# Surrogate-model predictions

amorphous Si45La36Cu19 oxide by ML-hybrid DFT (HSE06) (remark: a learned potential made the glass) -> predicted band gap including tail states 5.07 eV
Co2B(211) on CsBr(100) [Fm-3m] by ML-r²SCAN+rVV10 (remark: this method failed a lab check) -> work of interfacial separation 0.51 J/m²
a-Al0.55Y0.24Nb0.14Hf0.07OxNy (N/(N+O) = 0.26) by ML-r²SCAN with HSE06's shift (remark: a learned potential made the glass; this method failed a lab check) -> predicted Tauc gap energy ET 3.77 eV
V2C(110)/NaTmS2(0001) contact by ML-r²SCAN+rVV10 with HSE06 band edges (remark: this method failed a lab check; 4f levels left out) -> n-type Schottky barrier height 0.18 eV
Ag4(SO4)Se (100) surface (P213, #198) by ML-DFT (r2SCAN) -> ionization potential 6.39 eV
NiSi2(111) on SrMg(110) by ML-r²SCAN+rVV10 (remark: this method failed a lab check) -> work of interfacial separation 1.93 J/m²
In0.375Al0.625As0.3125Sb0.6875/AlSb heterostructure, coherently strained to (001)-oriented GaSb by ML-HSE06+SOC (remark: this method failed a lab check) -> VBO (In0.375Al0.625As0.3125Sb0.6875 − AlSb) 0.04 eV
Pt3Mn5 (Cm, #8) by ML-r²SCAN+rVV10 -> predicted electronic band gap 0.00 eV